Machine-learning estimates, not calculations

crystal	system	theory	binding energy (positive if they attract) (Fermi level at the conduction band's bottom) [eV]
polar orthorhombic HfO2	Re_Hf-Si_Hf pair	ML-estimated HSE06	-0.89